Estimates for ideal, clean interfaces

| Crystal | Functional | Remark | Ideal work of separation [J/m^2] |
|---|---|---|---|
| B2 TiTc(100)/β-BeO2H2(001) | ML-predicted r²SCAN+rVV10 | this method failed a lab check: work of separation | 2.35 |
| P-31m Ta2N(11-2-1) on Fd-3m LiGa(110) | ML-predicted r²SCAN+rVV10 | - | 2.37 |
| orthorhombic Y3Ge4(001)/α-CdP2(100) | ML-predicted r²SCAN+rVV10 | this method failed a lab check: work of separation | 1.42 |
| rhombohedral KSmS2(0001)/post-perovskite CaPtO3(010) | ML-predicted r²SCAN+rVV10 | - | 1.62 |
| Fm-3m Cu(111) on P4/mcc TaTe4(110) | ML-predicted r²SCAN+rVV10 | - | 1.1 |
| orthorhombic HfSi2(021)/cubic SrPd2(110) | ML-predicted r²SCAN+rVV10 | - | 3.08 |
| cubic Sr3SnO(100)/cubic YMg(100) | ML-predicted r²SCAN+rVV10 | - | 1.48 |
| C15 LuIr2(110)/γ-Sr2GeSe4(010) | ML-predicted r²SCAN+rVV10 | this method failed a lab check: work of separation | 1.8 |
| hexagonal NbN(10-10)/monoclinic As2S3(010) | ML-predicted r²SCAN+rVV10 | this method failed a lab check: work of separation | 0.3 |
| cubic Cs2GeF6(110)/cubic InAs(110) | ML-predicted r²SCAN+rVV10 | - | 0.31 |
| fcc Pb(100)/rock-salt KI(100) | ML-predicted r²SCAN+rVV10 | this method failed a lab check: work of separation | 0.27 |
| hexagonal Zr5Ge3(10-10)/cubic Co2MnGa(110) | ML-predicted r²SCAN+rVV10 | - | 3.82 |
| body-centered tetragonal In(101)/cubic CoSi(100) | ML-predicted r²SCAN+rVV10 | - | 1.91 |
| tetragonal Hf2Si(101)/FeB-type ZrGe(010) | ML-predicted r²SCAN+rVV10 | - | 3.04 |
| P63/mmc Ru2B3(10-11) on F-43m NbRuSb(100) | ML-predicted r²SCAN+rVV10 | this method failed a lab check: work of separation | 3.19 |
| monoclinic Ta2O5(100)/tetragonal CdAs2(110) | ML-predicted r²SCAN+rVV10 | - | 0.74 |
| C15 LuIr2(111)/zircon-type TaBO4(110) | ML-predicted r²SCAN+rVV10 | this method failed a lab check: work of separation | 2.74 |
| I4/mcm CuAl2(101) on P21/c HfO2(111) | ML-predicted r²SCAN+rVV10 | this method failed a lab check: work of separation | 1.35 |
| Al3Sc(111) bonded to Ti-ended Ti3AlC2(0001) | ML-predicted r²SCAN+rVV10 | this method has passed no lab check, and failed one on pairs that react | 3.59 |
| cubic Ba3SnO(110)/cubic CoGa(110) | ML-predicted r²SCAN+rVV10 | - | 1.11 |
| β-Mo2N(100)/orthorhombic VB(111) | ML-predicted r²SCAN+rVV10 | - | 4.3 |
| hexagonal Ta2GaC(0001)/antifluorite Be2C(111) | ML-predicted r²SCAN+rVV10 | this method failed a lab check: work of separation | 4.67 |
| P6/mmm ThIr5(10-10) on I-42m V3S(110) | ML-predicted r²SCAN+rVV10 | - | 4.31 |
| fcc Pt(111)/hexagonal Pd2Si(0001) | ML-predicted r²SCAN+rVV10 | - | 3.7 |
| Pm-3m Sc3InN(110) on I4/mmm TiH2(112) | ML-predicted r²SCAN+rVV10 | - | 2.32 |
| orthorhombic ZrPtGe(101)/cubic HfW2(110) | ML-predicted r²SCAN+rVV10 | - | 4.27 |
| tetragonal ZrAl3(001)/tetragonal Mo2B(001) | ML-predicted r²SCAN+rVV10 | - | 4.71 |
| rock-salt LiF(100)/orthorhombic GeAsSe(001) | ML-predicted r²SCAN+rVV10 | - | 0.21 |
| bcc Mo(111)/hexagonal WB2(0001) | ML-predicted r²SCAN+rVV10 | - | 4.88 |
| tetragonal BaTe2(112)/tetragonal AlInP2(112) [zincblende (110)] | ML-predicted r²SCAN+rVV10 | - | 0.74 |
| orthorhombic NiGe(001)/cubic CaSe(100) | ML-predicted r²SCAN+rVV10 | this method failed a lab check: work of separation | 0.64 |
| Pb(111) bonded to N-ended Ta2N(0001) | ML-predicted r²SCAN+rVV10 | this method has passed no lab check, and failed one on pairs that react | 0.85 |